# Surrogate-model predictions for materials that may not exist (not calculations)

ML-r2SCAN+rVV10 and r2SCAN run on CaScAsS (space group Pna2_1) finished: elastic constant (C44) = 44.4 GPa
ML-DFT-r2SCAN run on Al3Zn2W3 (space group P6/mmm) finished: elastic constant (C44) = 100.4 GPa
ML-DFT-r2SCAN run on CoU2S5 (space group C2/c) finished: elastic constant (C44) = 39.5 GPa
ML-DFT-r2SCAN run on LaYRh2In4 (space group Amm2) finished: elastic constant (C44) = 25.1 GPa
ML-DFT-r2SCAN run on Y3Cr2Si3Ir6Au3 (space group P-6m2) finished: elastic constant (C44) = 58.8 GPa
ML-DFT-r2SCAN run on Al4RuWO (space group Pc) finished: elastic constant (C44) = 100.7 GPa
ML-r2SCAN+rVV10 run on C16H39NaO6Bi3 (space group R3) finished: elastic constant (C44) = 6.8 GPa
ML-r2SCAN+rVV10 run on Ac2Te2S (space group Cmc21) finished: elastic constant (C44) = 19.7 GPa
ML-r2SCAN+U run on Ba2CdSbO6 (space group P4mm) finished: elastic constant (C44) = 41.1 GPa
ML-DFT-r2SCAN run on AgBi3Se5 (space group C2/m) finished: elastic constant (C44) = 16.6 GPa
ML-DFT-r2SCAN run on Nb3AlC (space group Cmcm) finished: elastic constant (C44) = 102.1 GPa
ML-DFT-r2SCAN run on Mg3Ag12Ge3P2Se6S14 (space group P-1) finished: elastic constant (C44) = 15.1 GPa
ML-DFT-r2SCAN run on Hf4Ni2Ir8PdPt3 (space group Pmmn) finished: elastic constant (C44) = 147.8 GPa
ML-r2SCAN+rVV10 run on Ba3RhBi4 (space group Immm) finished: elastic constant (C44) = 12.7 GPa
ML-r2SCAN+rVV10 run on Mo5Br12Cl8O5 (space group P-421m) finished: elastic constant (C44) = 5.8 GPa
ML-r2SCAN+U run on Ca2MnTeO6 (space group P-1) finished: elastic constant (C44) = 67.7 GPa
ML-DFT-r2SCAN run on Cr6NiRh5 (space group Immm) finished: elastic constant (C44) = 131.9 GPa
ML-DFT-r2SCAN run on Sc2SnSe5 (space group Pbam) finished: elastic constant (C44) = 30.5 GPa
ML-DFT-r2SCAN run on Ge5CCu4 (space group I4/m) finished: elastic constant (C44) = 35.7 GPa
ML-DFT-r2SCAN run on KHCrO3 (space group P-1) finished: elastic constant (C44) = 18.6 GPa
ML-DFT-r2SCAN run on Ba4Mg(SiN2)4F2 (space group P2_1/c) finished: elastic constant (C44) = 47.0 GPa
ML-DFT-r2SCAN run on Ca2Fe2N3 (space group P4/mmm) finished: elastic constant (C44) = 39.2 GPa
ML-DFT-r2SCAN run on WPtAg (space group P4/nmm) finished: elastic constant (C44) = 71.8 GPa
ML-DFT-r2SCAN run on La2Pt2SbSe (space group P3m1) finished: elastic constant (C44) = 32.5 GPa